Estimates, from a fitted model

ML-estimated temperature of fusion [K]
indium neodymium telluride InNdTe2: 1352
Sb4Se10: 684
lanthanum silver iodide La2AgI7: 884
Y3Fe5Pt10 intermetallic: 1716
Pb7Ta3 intermetallic: 1087
SrCu13 intermetallic: 1259
TbAl3 intermetallic: 1595
Cl6K3La: 939
Ge0.38Ti0.62O2: 1725
F3P: 184
BCu5O5Cl3: 1029
EuFe2 intermetallic: 1254
YbPd2 intermetallic: 1665
BCe: 1773
Tb26Ni8Al9: 1142
CuAgPd3S3: 1120